ML-r2SCAN+rVV10 gives AlTi4N3 (0001) (P63/mmc) grown on ZnTiO3 (10-14) (R-3) (remark: this method failed a lab check) a work of separation of 3.26 J/m².
ML-r2SCAN+rVV10 predicts that Ca2V2O7 (101) (P-1) grown on MoC (10-10) (P-6m2) (remark: this method failed a lab check) has a work of separation of 0.86 J/m².
ML-r2SCAN+rVV10 gives P63/mmc Ti2GaN(0001) on Cmcm Pd3S(111) (remark: this method failed a lab check) a work of separation of 4.71 J/m².
ML-r2SCAN+rVV10 predicts that I4/mmm MoSi2(001) on Pnma Ca2Si(100) (remark: this method failed a lab check) has a work of separation of 1.59 J/m².
ML-r2SCAN+rVV10 predicts that NdZn (100) (Pm-3m) grown on Cu (100) (Fm-3m) (remark: this method failed a lab check) has a work of separation of 2.85 J/m².
ML-r2SCAN+rVV10 gives IrAs3 (100) (Im-3) grown on CuGaS2 (110) (I-42d) (remark: this method failed a lab check) a work of separation of 0.91 J/m².
ML-r2SCAN+rVV10 gives WC (10-10) (P-6m2) grown on SnO2 (110) (P42/mnm), lattice match 2 (remark: this method failed a lab check) a work of separation of 1.32 J/m².
ML-r2SCAN+rVV10 gives ScB2 (10-11) (P6/mmm) grown on MgO (100) (Fm-3m) (remark: this method failed a lab check) a work of separation of 0.90 J/m².
ML-r2SCAN+rVV10 gives Pt (100) (Fm-3m) grown on AgInS2 (110) (I-42d), lattice match 2 (remark: this method failed a lab check) a work of separation of 2.27 J/m².
ML-r2SCAN+rVV10 gives Ta2C (01-11) (P-3m1) grown on La2Hf2O7 (110) (Fd-3m) (remark: this method failed a lab check) a work of separation of 1.19 J/m².
ML-r2SCAN+rVV10 gives Pnma Sb2Se3(100) on Pn-3m Cu2O(110) (remark: this method failed a lab check) a work of separation of 0.83 J/m².
ML-r2SCAN+rVV10 predicts that Pnma MoGe2(101) on P-4m2 InGaSb2(001) [zincblende (100)] (remark: this method failed a lab check) has a work of separation of 1.61 J/m².